| Formula | Symmetry | Case | Theory | Energy of formation [eV] |
|---|---|---|---|---|
| triclinic C10H20O3S2 | P-1 | neutral vacant C site, under carbon-rich conditions | ML-r²SCAN+rVV10 | 0.3 |
| cubic ordered ZnSe0.75S0.25 | P-43m | neutral vacant S site, under sulfur-rich conditions | ML-r²SCAN+rVV10 | 4.1 |
| rhombohedral ZnMg2N2 | R-3m | neutral vacant N site, under nitrogen-rich conditions | ML-r2SCAN meta-GGA | 2.2 |
| monoclinic Cu3Zn2 | C2/m | neutral vacant Zn site, under zinc-rich conditions | ML-r2SCAN meta-GGA | 1.0 |
| Hf3AgP | Cmcm | neutral P vacancy, P-rich | ML-r2SCAN meta-GGA | 4.6 |
| α-SrCr2O4 | - | neutral vacant Cr site, under chromium-rich conditions | ML-r²SCAN+U | 6.5 |
| orthorhombic Ni14CuAl | Amm2 | neutral vacant Cu site, under copper-rich conditions | ML-r2SCAN meta-GGA | 1.3 |
| orthorhombic Sc5AsSe4 | Immm | neutral vacant Se site, under selenium-rich conditions | ML-r2SCAN meta-GGA | 3.9 |
| monoclinic PrAlSi2O7 | P2_1/c | neutral vacant O site, under oxygen-rich conditions | ML-HSE06 hybrid DFT | 5.6 |
| Ag2Ga2Te3S | C2 | neutral Ag vacancy, Ag-rich | ML-r²SCAN+rVV10 | 0.4 |
| triclinic CrPMoO7 | P-1 | neutral vacant O site, under oxygen-rich conditions | ML-r²SCAN+U | 3.4 |
| SiTa4O12 | I-4 | neutral O vacancy, O-rich | ML-r2SCAN meta-GGA | 5.6 |